ML estimates for real and hypothetical materials

* largely disordered Be3Al/Al2O3, interfacial oxygen 2 nm⁻²: ML-DFT (r2SCAN) (remark: a learned potential made the glass) work of separation with slabs frozen at the interface geometry 2.58 J/m²